## SrAl$_{14}$CrFe$_5$ [R3c]
ML-r2SCAN meta-GGA results
imaginary dielectric function ε$_2$ (interband only) at 0.5 eV: 54

## Co$_8$Re$_4$Au$_3$ [Im$\bar{3}$]
ML-r2SCAN meta-GGA results
imaginary dielectric function ε$_2$ (interband only) at 0.5 eV: 91

## YMo2Zn2 [I4/mmm]
ML-r2SCAN meta-GGA results
imaginary dielectric function ε$_2$ (interband only) at 0.5 eV: 31

## Ta$_2$Fe$_4$B$_{14}$PtC$_2$ [P6$_3$/mmc]
ML-r2SCAN meta-GGA results
imaginary dielectric function ε$_2$ (interband only) at 0.5 eV: 56

## La$_8$Co$_3$Rh$_2$ [C2/m]
ML-r2SCAN meta-GGA results
imaginary dielectric function ε$_2$ (interband only) at 0.5 eV: 59

## Zr3Ru2Mg [P4/mmm]
ML-r2SCAN meta-GGA results
imaginary dielectric function ε$_2$ (interband only) at 0.5 eV: 48

## Ti3MnRu2Al3 [P-62m]
ML-r2SCAN meta-GGA results
imaginary dielectric function ε$_2$ (interband only) at 0.5 eV: 39

## LaMg$_3$Rh$_4$ [P4/mmm]
ML-r2SCAN meta-GGA results
imaginary dielectric function ε$_2$ (interband only) at 0.5 eV: 52